| crystal | space group | method | average phonon frequency ⟨ω⟩ [cm^-1] |
|---|---|---|---|
| triclinic Sr2Ni(TeO3)3 | P-1 | ML-r2SCAN+U | 310 |
| orthorhombic Na2SiTe3 | Imm2 | ML-r2SCAN+rVV10 | 134 |
| cubic Co3Cu | Pm-3n | ML-r2SCAN meta-GGA | 194 |
| Rb2TcH9 | P-62m | ML-r2SCAN meta-GGA | 872 |